{"formula": "rhombohedral Ti₃Mn₂Zn₂Pd₈Rh", "sg": "R3̄m", "xc": "ML-r2SCAN", "bulk modulus [GPa]": 167}
{"formula": "amorphous Sc1O1.09N0.27 on InAs", "xc": "ML-r²SCAN with hybrid band edges", "remark": "a learned potential made the glass; this method failed a lab check", "conduction band offset (Sc₁O₁.₀₉N₀.₂₇ relative to InAs) [eV]": 2.87}
{"formula": "monoclinic Zr₃SiAs₅", "sg": "Pm", "case": "(101̄)-oriented surface", "xc": "ML-RPBE", "DFT-RPBE OH adsorption energy [eV]": -0.99}
{"formula": "HgNiF5", "sg": "C2/c", "xc": "ML-r2SCAN", "ΔHf [eV/atom]": -1.76}
{"formula": "W contact to diamond(110)", "xc": "ML-r2SCAN", "interfacial energy per unit area (γ_int) [J/m²]": 4.28}
{"formula": "GeC", "sg": "F-43m", "xc": "ML-r²SCAN, quasi-harmonic to first order", "mean linear thermal expansion coefficient at 300 K from r2SCAN [ppm/K]": 3.2}
{"formula": "cubic manganese", "sg": "Im3̄m", "case": "dilute solid solution of germanium", "xc": "ML-r2SCAN", "enthalpy of solution from the pure element [eV]": -0.51}
{"formula": "Ni–Ir–B amorphous alloy (58 at.% Ni, 28 at.% Ir and 14 at.% B)", "xc": "ML-r2SCAN", "remark": "a learned potential made the glass", "per-atom formation energy [eV/atom]": 0.04}